Neural-network predictions for materials that may not exist (not first-principles results)

ML-HSE06 + spin-orbit coupling run on Hg0.3125Cd0.6875S0.125Te0.875/CdTe heterojunction on a (001) GaSb substrate (remark: this method failed a lab check) finished: E_v(first layer) - E_v(second layer) = 0.05 eV
ML-HSE06 + spin-orbit coupling run on Ge/SiSn (3.125% Sn) heterojunction on a (001) GaAs substrate (remark: this method failed a lab check) finished: E_v(first layer) - E_v(second layer) = 0.56 eV
ML-HSE06 + spin-orbit coupling run on GaAsSb (68.75% Sb)/Al0.4375Ga0.5625As0.9375Sb0.0625 heterojunction on a (001) GaSb substrate (remark: this method failed a lab check) finished: E_v(first layer) - E_v(second layer) = 0.35 eV
ML-HSE06 + spin-orbit coupling run on ZnS0.25Se0.125Te0.625/Zn0.5625Cd0.4375Se0.9375Te0.0625 heterojunction on a (001) InP substrate (remark: this method failed a lab check) finished: E_v(first layer) - E_v(second layer) = 0.49 eV
ML-HSE06 + spin-orbit coupling run on AlGaSb (75% Al)/InAlAs (81.25% In) heterojunction on a (110) InAs substrate (remark: this method failed a lab check) finished: E_v(first layer) - E_v(second layer) = 0.43 eV
ML-HSE06 + spin-orbit coupling run on In0.4375Al0.5625As/In0.6875Ga0.3125P on InP(001) (remark: this method failed a lab check) finished: E_v(first layer) - E_v(second layer) = 0.03 eV
ML-HSE06 + spin-orbit coupling run on InGaP (81.25% In)/InAsP (68.75% P) heterojunction on a (110) In0.8125Ga0.1875P substrate (remark: this method failed a lab check) finished: E_v(first layer) - E_v(second layer) = -0.32 eV
ML-HSE06 + spin-orbit coupling run on In0.0625Al0.9375As0.5P0.5/CdSSe (43.75% Se) heterojunction on a (001) InAs substrate (remark: this method failed a lab check) finished: E_v(first layer) - E_v(second layer) = 0.77 eV